Machine-learning estimates, not calculations

cubic Sc2O3 (space group Ia-3), interstitial C next to interstitial Mn
functional: estimated HSE06
E<sub>bind</sub> for C<sub>i</sub><sup>••••</sup> + Mn<sub>i</sub><sup>•</sup> -> (C<sub>i</sub>–Mn<sub>i</sub>)<sup>•••••</sup> (positive if bound): -0.45 eV

monoclinic ZrO2 (space group P21/c), Al on Zr's site next to interstitial O
functional: estimated HSE06
E<sub>bind</sub> for E<sub>F</sub> at midgap (positive if bound): 0.3 eV

3C-CSi (space group F-43m, #216), pair made of Si-site Zn and Si-site K
functional: ML-predicted HSE06
E<sub>bind</sub> for neutral pair from neutral constituents (positive if bound): 1.33 eV

tetragonal SrTiO3 (space group I4/mcm), Li on Ti's site next to Na on Sr's site
functional: ML-HSE06
E<sub>bind</sub> for Li<sub>Ti</sub>′ + Na<sub>Sr</sub>′ -> (Li<sub>Ti</sub>–Na<sub>Sr</sub>)′′ (positive if bound): 0.04 eV

wurtzite BeO (space group P63mc), F on O's site next to P on Be's site
functional: estimated HSE06
E<sub>bind</sub> for neutral pair from neutral constituents (positive if bound): 4.53 eV

alpha-quartz O<sub>2</sub>Si (space group P3<sub>2</sub>21, #154), pair made of a Na interstitial and Si-site Zn
functional: surrogate HSE06
E<sub>bind</sub> for Zn<sub>Si</sub>′ + Na<sub>i</sub><sup>•</sup> -> (Zn<sub>Si</sub>–Na<sub>i</sub>)<sup>×</sup> (positive if bound): 1.64 eV

HfZrO4 (space group Pc), Al on Zr's site next to Na on Hf's site, an ordered alloy
functional: ML-HSE06
E<sub>bind</sub> for E<sub>F</sub> at midgap (positive if bound): -0.12 eV

hafnon (HfO<sub>4</sub>Si), pair made of Si-site Ni and O-site F
functional: ML-predicted HSE06
E<sub>bind</sub> for neutral pair from neutral constituents (positive if bound): 5.54 eV

rutile TiO2 (space group P42/mnm), Be on Ti's site next to Si on Ti's site
functional: surrogate HSE06
E<sub>bind</sub> for Fermi level at the host's own trapped hole's level (positive if bound): 0.36 eV

Ge, pair made of a Li interstitial and a Li interstitial
functional: estimated HSE06
E<sub>bind</sub> for E<sub>F</sub> at the CBM (positive if bound): 0 eV

GaN, pair made of a N self-interstitial and Ga-site Sb
functional: ML-predicted HSE06
E<sub>bind</sub> for E<sub>F</sub> at the CBM (positive if bound): 1.48 eV

AlN, pair made of Al-site Nb and Al-site Li
functional: ML-HSE06
E<sub>bind</sub> for Li<sub>Al</sub>′′ + Nb<sub>Al</sub><sup>×</sup> -> (Li<sub>Al</sub>–Nb<sub>Al</sub>)′′ (positive if bound): 0.29 eV

C-type O<sub>3</sub>Y<sub>2</sub>, pair made of Y-site W and Y-site Hf
functional: ML-predicted HSE06
E<sub>bind</sub> for Hf<sub>Y</sub><sup>×</sup> + W<sub>Y</sub>′ -> (Hf<sub>Y</sub>–W<sub>Y</sub>)′ (positive if bound): 0.74 eV

2H-MoS<sub>2</sub> (space group P6<sub>3</sub>/mmc, #194), pair made of S-site P and S-site As
functional: surrogate HSE06
E<sub>bind</sub> for As<sub>S</sub><sup>×</sup> + P<sub>S</sub>′ -> (As<sub>S</sub>–P<sub>S</sub>)′ (positive if bound): 0.18 eV

θ-Al<sub>2</sub>O<sub>3</sub>, pair made of an O vacancy defect and Al-site Re
functional: ML-HSE06
E<sub>bind</sub> for neutral pair from neutral constituents (positive if bound): 1.18 eV

ceria (CeO<sub>2</sub>), pair made of Ce-site La and Ce-site Cu
functional: ML-HSE06
E<sub>bind</sub> for Cu<sub>Ce</sub>′′′ + La<sub>Ce</sub>′ -> (Cu<sub>Ce</sub>–La<sub>Ce</sub>)′′′′ (positive if bound): 0.05 eV

α-quartz GeO2 (space group P3121), S on O's site next to interstitial Be
functional: ML-HSE06
E<sub>bind</sub> for S<sub>O</sub><sup>×</sup> + Be<sub>i</sub><sup>×</sup> -> (S<sub>O</sub>–Be<sub>i</sub>)<sup>×</sup> (positive if bound): 0.46 eV

monoclinic HfO<sub>2</sub>, pair made of an O self-interstitial and Hf-site P
functional: ML-HSE06
E<sub>bind</sub> for P<sub>Hf</sub><sup>•</sup> + O<sub>i</sub><sup>×</sup> -> (P<sub>Hf</sub>–O<sub>i</sub>)<sup>•</sup> (positive if bound): 0.51 eV

AsGa, pair made of an O interstitial and Ga-site Na
functional: estimated HSE06
E<sub>bind</sub> for Na<sub>Ga</sub>′′ + O<sub>i</sub><sup>×</sup> -> (Na<sub>Ga</sub>–O<sub>i</sub>)′′ (positive if bound): 0.31 eV

zinc-blende SiGe (space group F-43m), F on Ge's site next to interstitial Na, an ordered alloy
functional: ML-estimated HSE06
E<sub>bind</sub> for F<sub>Ge</sub>′ + Na<sub>i</sub><sup>•</sup> -> (F<sub>Ge</sub>–Na<sub>i</sub>)<sup>×</sup> (positive if bound): 1.31 eV

β-Ga<sub>2</sub>O<sub>3</sub> (space group C2/m, #12), pair made of Ga-site W and Ga-site Ca
functional: ML-estimated HSE06
E<sub>bind</sub> for Ca<sub>Ga</sub>′ + W<sub>Ga</sub><sup>•••</sup> -> (Ca<sub>Ga</sub>–W<sub>Ga</sub>)<sup>••</sup> (positive if bound): 1.33 eV

bixbyite In<sub>2</sub>O<sub>3</sub>, pair made of In-site Fe and O-site F
functional: estimated HSE06
E<sub>bind</sub> for F<sub>O</sub><sup>•</sup> + Fe<sub>In</sub><sup>×</sup> -> (F<sub>O</sub>–Fe<sub>In</sub>)<sup>•</sup> (positive if bound): 0.06 eV

Si, pair made of a vanadium interstitial and a Cl interstitial
functional: ML-estimated HSE06
E<sub>bind</sub> for E<sub>F</sub> at the VBM (positive if bound): 0.1 eV

alpha-OSn, pair made of a F interstitial and O-site S
functional: ML-HSE06
E<sub>bind</sub> for S<sub>O</sub><sup>×</sup> + F<sub>i</sub>′ -> (S<sub>O</sub>–F<sub>i</sub>)′ (positive if bound): 0.22 eV

2H-Se<sub>2</sub>W, pair made of W-site Si and W-site B
functional: ML-HSE06
E<sub>bind</sub> for B<sub>W</sub><sup>×</sup> + Si<sub>W</sub><sup>×</sup> -> (B<sub>W</sub>–Si<sub>W</sub>)<sup>×</sup> (positive if bound): 0.41 eV

hexagonal La<sub>2</sub>O<sub>3</sub> (space group P-3m1, #164), pair made of an O self-interstitial and La-site Ti
functional: surrogate HSE06
E<sub>bind</sub> for Ti<sub>La</sub><sup>•</sup> + O<sub>i</sub><sup>•</sup> -> (Ti<sub>La</sub>–O<sub>i</sub>)<sup>••</sup> (positive if bound): 0.36 eV

β-Si3N4 (space group P63/m), Ag on Si's site next to Si on N's site
functional: ML-estimated HSE06
E<sub>bind</sub> for neutral pair from neutral constituents (positive if bound): 7.43 eV

BN (space group F-43m), Ta on B's site next to interstitial B
functional: ML-predicted HSE06
E<sub>bind</sub> for Ta<sub>B</sub><sup>•</sup> + B<sub>i</sub><sup>•</sup> -> (Ta<sub>B</sub>–B<sub>i</sub>)<sup>••</sup> (positive if bound): 0.08 eV

diamond (C), pair made of a Be interstitial and Be on a lattice site
functional: ML-predicted HSE06
E<sub>bind</sub> for neutral pair from neutral constituents (positive if bound): 5.89 eV

TeZn, pair made of a Te vacancy defect and Te-site Se
functional: ML-predicted HSE06
E<sub>bind</sub> for Se<sub>Te</sub><sup>×</sup> + Vac<sub>Te</sub><sup>×</sup> -> (Se<sub>Te</sub>–Vac<sub>Te</sub>)<sup>×</sup> (positive if bound): 0.23 eV

SeZn, pair made of a Co interstitial and Zn-site Ta
functional: ML-HSE06
E<sub>bind</sub> for Ta<sub>Zn</sub><sup>×</sup> + Co<sub>i</sub><sup>•</sup> -> (Ta<sub>Zn</sub>–Co<sub>i</sub>)<sup>•</sup> (positive if bound): 0.37 eV

fluorite CaF<sub>2</sub>, pair made of F-site Cl and Ca-site C
functional: surrogate HSE06
E<sub>bind</sub> for C<sub>Ca</sub>′′′′ + Cl<sub>F</sub><sup>×</sup> + 2 e⁻ -> (C<sub>Ca</sub>–Cl<sub>F</sub>)′′′′′′ (positive if bound): 1.82 eV